Rough figures, taken from calculations and perturbed at random

crystal; symmetry; system; functional; remark; result
tetragonal rutile tin dioxide; -; (Zn_{Sn}–Zn_{Sn}) defect complex; approximate DFT-HSE06; Zn_Sn–Zn_Sn(-4) may not be converged; binding energy (positive if they attract) (Fermi level at the conduction band's bottom) -1.3 eV
tetragonal germanium dioxide; -; (Al_{Ge}–As_{Ge}) defect complex; approximate DFT-HSE06; at or just beyond a band edge in HSE06; transition level above valence band (0/-2) 4.12 eV
aluminum nitride; -; (S_{N}–Sc_{Al}) defect complex; approximate DFT-HSE06; at or just beyond a band edge in HSE06; transition level below conduction band (0/-1) -0.11 eV
monoclinic zirconia; #14; (Al_{Zr}–C_{O}) defect complex; approximate DFT-HSE06; -; binding energy (positive if they attract) (Al_Zr(-1) + C_O(+3) → Al_Zr–C_O(+2)) 2.7 eV
β-gallium oxide; -; (Fe_{Ga}–N_{O}) defect complex; approximate DFT-HSE06; -; binding energy (positive if they attract) (Fermi level at the conduction band's bottom) -0.19 eV
zinc oxide; -; (Sn_{Zn}–Va_{Zn}) defect complex; approximate DFT-HSE06; -; binding energy (positive if they attract) (Fermi level at the valence band's top) 0.68 eV
IGZO; #10; (Sn_{Ga}–Va_{Zn}) defect complex, ordered alloy structure; approximate DFT-HSE06; -; binding energy (positive if they attract) (Sn_Ga(+1) + v_Zn(-2) → Sn_Ga–v_Zn(-1)) 0.88 eV
gallium nitride; -; (Cd_{Ga}–Li_{Ga}) defect complex; approximate DFT-HSE06; the host may rearrange around Cd_Ga–Li_Ga(0); transition level below conduction band (0/-2) 2.03 eV